Estimated by a model fitted to DFT

With surrogate HSE06, we obtain for a complex of arsenic replacing oxygen and an oxygen vacancy (As_O–V_O) in α-Al2O3 (space group No. 167) a binding energy (energy cost of separating the pair) for As_O^{0} + V_O^{+} -> (As_O-V_O)^{+} of 2.36 eV.
With ML-estimated HSE06, we obtain for F on O's site next to Re on La's site in rhombohedral LaAlO3 (space group R-3c) a binding energy (energy cost of separating the pair) for neutral defects of 1.34 eV.
Calculations on a complex of carbon replacing nitrogen and selenium replacing nitrogen (C_N–Se_N) in β-Si3N4 (space group No. 176) with ML-HSE06 yield a binding energy (energy cost of separating the pair) for neutral defects of 3.61 eV.
Calculations on a complex of silicon replacing gallium and interstitial manganese (Si_Ga–Mn_i) in GaP with ML-predicted HSE06 yield a binding energy (energy cost of separating the pair) for E_F at the CBM of 0.6 eV.
With surrogate HSE06, we obtain for a complex of substitutional aluminum and interstitial copper (Al_Ge–Cu_i) in Ge a binding energy (energy cost of separating the pair) for E_F at the CBM of 0.42 eV.
Calculations on a complex of antimony replacing zinc and an oxygen vacancy (Sb_Zn–V_O) in ZnO with surrogate HSE06 yield a binding energy (energy cost of separating the pair) for neutral defects of -1.12 eV.
With ML-HSE06, we obtain for a complex of sodium replacing silicon and titanium replacing silicon (Na_Si–Ti_Si) in sinoite (Si2N2O) a binding energy (energy cost of separating the pair) for neutral defects of 0.78 eV.
With ML-HSE06, we obtain for a complex of hafnium replacing aluminum and molybdenum replacing aluminum (Hf_Al–Mo_Al) in AlN a binding energy (energy cost of separating the pair) for Hf_Al^{0} + Mo_Al^{-} -> (Hf_Al-Mo_Al)^{-} of 1.34 eV.
With ML-HSE06, we obtain for a complex of silicon replacing indium and interstitial copper (Si_In–Cu_i) in bixbyite In2O3 a binding energy (energy cost of separating the pair) for Fermi level at the host's own trapped hole's level of -1.17 eV.
With estimated HSE06, we obtain for a complex of cadmium replacing silicon and interstitial iron (Cd_Si–Fe_i) in low quartz (SiO2) a binding energy (energy cost of separating the pair) for Cd_Si^{2-} + Fe_i^{0} -> (Cd_Si-Fe_i)^{2-} of 0.56 eV.
With estimated HSE06, we obtain for a complex of bromine replacing oxygen and interstitial fluorine (Br_O–F_i) in alpha-quartz GeO2 (space group No. 152) a binding energy (energy cost of separating the pair) for neutral defects of 4.64 eV.
With surrogate HSE06, we obtain for a complex of substitutional gallium and substitutional silicon (Ga_C–Si_C) in diamond (C) a binding energy (energy cost of separating the pair) for Ga_C^{-} + Si_C^{0} -> (Ga_C-Si_C)^{-} of -2.82 eV.
With ML-HSE06, we obtain for a complex of boron replacing indium and sodium replacing indium (B_In–Na_In) in InP a binding energy (energy cost of separating the pair) for B_In^{0} + Na_In^{0} -> (B_In-Na_In)^{0} of 0.43 eV.
With ML-HSE06, we obtain for B on Hf's site next to Na on Zr's site in HfZrO4 (space group Pc) (an ordered alloy) a binding energy (energy cost of separating the pair) for B_Hf^{-} + Na_Zr^{3-} -> (B_Hf-Na_Zr)^{4-} of 0.25 eV.
With estimated HSE06, we obtain for Cu on Ga's site next to interstitial Be in wurtzite GaN (space group P63mc) a binding energy (energy cost of separating the pair) for neutral defects of 7.01 eV.
Calculations on a complex of carbon replacing silicon and copper replacing silicon (C_Si–Cu_Si) in zinc-blende SiGe (space group No. 216) (alloy with ordered site occupancy) with estimated HSE06 yield a binding energy (energy cost of separating the pair) for C_Si^{0} + Cu_Si^{0} -> (C_Si-Cu_Si)^{0} of 0.17 eV.